ML-HSE06 predicts that CeCuAsO [P4/nmm] has a predicted band gap of 0.04 eV.
ML-r2SCAN gives the (011) surface of LiMn15Ga5Co3Rh8 [Pmm2] a surface energy of 1.82 J/m².
ML-PBEsol gives AcAs3OsSe2 [P-1] a predicted band gap of 0.34 eV.
ML-r2SCAN predicts that Ni3W3BP2 (11-21) [P-62m] has a work function of 4.69 eV.